Machine-learning estimates, not calculations

{"formula": "2H-MoS2", "sg": "P63/mmc", "case": "nearest-neighbor pair of N at a S site and C on the Mo site", "xc": "ML-HSE06", "fixed-charge binding energy for C_Mo(0) + N_S(-1) → C_Mo–N_S(-1) [eV]": 0.29}
{"formula": "zinc-blende GaAs", "sg": "F-43m", "case": "La on Ga's site next to O on As's site", "xc": "surrogate HSE06", "binding energy evaluated at the conduction band's bottom [eV]": 1.24}
{"formula": "monoclinic HfO2", "case": "nearest-neighbor pair of a vacant hafnium site and a phosphorus atom occupying an oxygen site", "xc": "ML-HSE06", "fixed-charge binding energy for P_O(-1) + v_Hf(-4) → P_O–v_Hf(-5) [eV]": 0.11}
{"formula": "3C-SiC", "sg": "F-43m", "case": "vacancy of Si next to interstitial Cr", "xc": "ML-HSE06", "charge-conserving binding energy for v_Si(-1) + Cr_i(0) → v_Si–Cr_i(-1) [eV]": 4.06}
{"formula": "Si-I", "case": "Pd in place of one Si atom paired with a C_i interstitial", "xc": "ML-HSE06", "binding energy (Fermi level at the conduction band's bottom) [eV]": 1.58}
{"formula": "β-Ga2O3", "case": "Na_Ga-V_O pair", "xc": "ML-predicted HSE06", "complex binding energy for total charge 0 [eV]": 2.47}
{"formula": "alpha-quartz SiO2", "sg": "P3221", "case": "substitutional As on the Si sublattice next to substitutional Na on the Si sublattice", "xc": "ML-HSE06", "defect-pair binding energy for As_Si(+1) + Na_Si(-1) → As_Si–Na_Si(0) [eV]": 2.04}
{"formula": "θ-Al2O3", "case": "substitutional As on the O site paired with the C-on-O substitution at nearest-neighbour distance", "xc": "ML-estimated HSE06", "charge-conserving binding energy for As_O(-1) + C_O(0) → As_O–C_O(-1) [eV]": 1.7}
{"formula": "hexagonal GaN", "case": "P_Ga-V_Ga complex", "xc": "estimated HSE06", "pair binding energy for a Fermi level at the valence band's top [eV]": 0.14}
{"formula": "monoclinic ZrO2", "sg": "P21/c", "case": "Ca on Zr's site next to interstitial O", "xc": "ML-HSE06", "binding energy with pair and constituents neutral [eV]": 1.4}
{"formula": "diamond", "case": "F_i-K_i pair", "xc": "ML-HSE06", "binding energy (positive if they attract) (F_i(-1) + K_i(+1) → F_i–K_i(0)) [eV]": 1.59}
{"formula": "hexagonal La2O3", "sg": "P-3m1", "case": "N on O's site next to Si on O's site", "xc": "estimated HSE06", "binding energy of the neutral pair [eV]": 1.96}